Surrogate-model predictions for possibly hypothetical materials:

## monolayer WSSe (S side down) on PtTe
ML-r2SCAN+rVV10 results
unrelaxed interfacial cleavage energy: 0.33 J/m2